{"compound": "amorphous Si25.2Sr10.4Sc1.5O63", "method": "an ML model of a learned potential", "mass per unit volume [g/cm3]": 2.98}